Approximate values: calculated results with some random noise added.

If approximate HSE06 is used for the (v_{In} + v_{As}) complex in CuAu-I ordered In₀.₅Ga₀.₅As (#115, ordered alloy) (remark: v_In can rearrange into a lower defect), the resulting E_bind for neutral defects (energy released on pairing) is about 2.2 eV.
With approximate HSE06, the metastable Ec − ε(2−/1−) for the (v_{Sc} + N_{O}) complex in cubic scandia is about 2.79 eV.
This section concerns the (Nᵢ + Ge_{Ga}) complex in gallium nitride, whose E_bind for neutral defects (energy released on pairing) in approximate HSE06 is 1.52 eV.
The approximate HSE06 prediction for the E(solute at interface) − E(solute in bulk AlN) of an interstitial copper atom at the interface of AlN grown on (0001)-oriented GaN (2.85×10¹⁴/cm²) is about -0.6 eV.
Next is the (N_{O} + F_{O}) complex in β-gallium(III) oxide (#12), where approximate r2SCAN puts the E_bind for (F_{O}-N_{O})• from F_{O}• + N_{O}× (energy released on pairing) at -0.04 eV.
For the E_bind for neutral defects (energy released on pairing) for the (Mg_{Zr} + C_{O}) complex in monoclinic zirconium dioxide (#14), the approximate HSE06 value is 5.02 eV.
In the approximate r²SCAN+rVV10 with HSE06 band edges description of HfS3 on GeS, the conduction band offset (HfS₃ relative to GeS) is -1.58 eV.
With exchange and correlation described by approximate r²SCAN (VASP, on a learned potential's structure, coarse mesh), the mean segregation energy ΔE_seg per point defect for a (112̄4) grain boundary in ruthenium with sulfur occupying interstitial position 2 is -2.14 eV.
The metastable Ec − ε(1+/2+) that approximate HSE06 assigns to F on O's site next to a vacancy of O in HfSiO4 (I41/amd) is 5.00 eV.
